Values estimated by a neural network for real and hypothetical materials

| Formula | Symmetry | Case | Functional | Remark | Result |
|---|---|---|---|---|---|
| Ti2Pd3As3 | Pnma | (101) surface | ML-r²SCAN | - | work function 4.65 eV |
| Al8SiO14 | Pmc21 | interstitial H | an ML model of the study of a defect (r2SCAN, against HSE06's band edges) | further charges may be stable | defect's formation energy in mid-gap, under the growth that favours it 0.72 eV |
| GeLa₄Se₂Te | P2/m | - | ML-r2SCAN+D4 | - | bulk modulus 64 GPa |
| O impurity in Cu at T = 500 K | - | - | ML-r²SCAN | - | free energy of segregation to grain boundaries -0.87 eV |
| AlCu₃Ga₂La₂Sm | P6₃/mmc | - | ML-HSE06 | 4f levels left out | predicted band gap 0.00 eV |
| Be₂GeN₄Sn | Pmn2₁ | T/K = 300 | ML-r²SCAN | - | isotopically pure lattice thermal conductivity 28.0 W/(m K) |
| Ti(SO3)2 | P21/c | - | ML-r²SCAN | - | static dielectric constant 22.9 |
| BiCaGaIn | Pmmm | - | ML-r2SCAN+rVV10 | - | bulk modulus 45.7 GPa |